Rough figures, taken from calculations and perturbed at random

| formula | system | theory | remark | result |
|---|---|---|---|---|
| monoclinic HfO2 | C on O's site next to W on Hf's site | approximate HSE06 | the host may rearrange around C_O–W_Hf(+4); C_O–W_Hf can rearrange into a lower defect | binding energy (positive if they attract) (C_O(+3) + W_Hf(+1) → C_O–W_Hf(+4)) 0.12 eV |
| 4H-SiC | nearest-neighbor pair of a hydrogen atom at an interstitial site and titanium replacing a silicon atom | approximate HSE06 | - | energy gain upon Ti_Si(0) + H_i(+1) → Ti_Si–H_i(+1) 1.03 eV |
| beta-Ga2O3 | Al on Ga's site next to Si on Ga's site | approximate HSE06 | - | charge-conserving binding energy for Al_Ga(0) + Si_Ga(+1) → Al_Ga–Si_Ga(+1) -0.32 eV |